Surrogate-model predictions:

[ML-HSE06 hybrid DFT] VOCl (Pmmn): predicted min. direct gap = 3.11 eV
[ML-r2SCAN+rVV10] Ge5Bi6Sb4S20 (P1): predicted min. direct gap = 1.18 eV
[ML-HSE06 hybrid DFT] CdInSnMoO6 (R3): predicted min. direct gap = 1.29 eV
[ML-r2SCAN meta-GGA] Sc3AlN4 (R-3m): predicted min. direct gap = 1.61 eV